Machine-learning estimates, not calculations

zinc-blende GaAs [F-43m], (Ga_{As} + Mg_{Ga}) complex; ML-HSE; pair binding energy for neutral defects (isolated defects minus complex) 0.9 eV